Rb2WS4 (space group Pnma) was studied in ML-r²SCAN+rVV10 and r²SCAN, where its Fröhlich α (electrons) equals 3.3.
CuGeV₂O₈ (space group C2/m) was studied in ML-DFT (r2SCAN), where its Fröhlich α (electrons) equals 4.
Cs2ZnGe2S6 (space group Cc) was studied in ML-DFT (r2SCAN), where its Fröhlich α (electrons) equals 3.1.
LiDyO₂ (space group Pnma) was studied in ML-DFT (r2SCAN), where its Fröhlich α (electrons) equals 3.0.
NaDyO2 (space group P21/c) was studied in ML-DFT (r2SCAN), where its Fröhlich α (electrons) equals 2.1.
Within ML-DFT (r2SCAN), Y₂MgCuO₄ (space group P6̄m2) is found to have a Fröhlich α (electrons) of 2.0.
Within ML-DFT (r2SCAN), ZnAl2SeS3 (space group P1) is found to have a Fröhlich α (electrons) of 0.7.
Ba₄Y₃ScCu₄S₁₂ (space group Pnma) was studied in ML-DFT (r2SCAN), where its Fröhlich α (electrons) equals 1.7.
Within ML-DFT (r2SCAN), ZnTiSeO₆ (space group P1) is found to have a Fröhlich α (electrons) of 2.3.
ScB₃O₆ (space group P6₃/m) was studied in ML-DFT (r2SCAN), where its Fröhlich α (electrons) equals 4.
KGdO₂ (space group I4₁/amd) was studied in ML-DFT (r2SCAN), where its Fröhlich α (electrons) equals 2.6.
Within ML-r²SCAN+rVV10 and r²SCAN, Cu₂SiGeSe₆ (space group P2₁) is found to have a Fröhlich α (electrons) of 0.4.
Within ML-DFT (r2SCAN), RbNaSe₂O₇ (space group P1̄) is found to have a Fröhlich α (electrons) of 5.
NaCuUSe₃ (space group Cmcm) was studied in ML-DFT (r2SCAN), where its Fröhlich α (electrons) equals 2.6.
Hg₂MgS₃ (space group Pnma) was studied in ML-r²SCAN+rVV10 and r²SCAN, where its Fröhlich α (electrons) equals 0.8.
Within ML-DFT (r2SCAN), Cu₂Te₂O₅Br₂ (space group Cccm) is found to have a Fröhlich α (electrons) of 5.